Properties predicted by machine learning for real and hypothetical materials (not simulated directly):

MnHBrCl (space group R3m); ML-r²SCAN+rVV10; electron density of states mass 8.8 m_e
C14H16N2 (space group Cm); ML-r²SCAN+rVV10; electron density of states mass 4.8 m_e
Sr2Si6PN11 (space group Pnma); ML-r²SCAN+rVV10; electron density of states mass 1.40 m_e
NaY2UBr6 (space group R3); ML-r²SCAN+U; electron density of states mass 3.8 m_e
LiEuC2N4 (space group Pbcn); ML-r²SCAN; electron density of states mass 7.1 m_e
InBr2F (space group Immm); ML-r²SCAN+rVV10; electron density of states mass 0.43 m_e
LiRbH2Br8 (space group P-1); ML-r²SCAN+rVV10; electron density of states mass 4.5 m_e
AgCuF5 (space group C2/c); ML-r²SCAN+U; electron density of states mass 5.2 m_e